Predictions of a model fitted to DFT:

- rhombohedral InBSe3 [#161]: ML-DFT (r2SCAN) bulk modulus 46.2 GPa
- hexagonal CuAu3 [#194]: ML-DFT (r2SCAN) bulk modulus 154 GPa
- La9Ce3Ga8Au4 [P4/mmm]: ML-DFT (r2SCAN) bulk modulus 56 GPa
- K2Zn4Mn2Si4O15 [Imm2]: ML-r2SCAN+U bulk modulus 86 GPa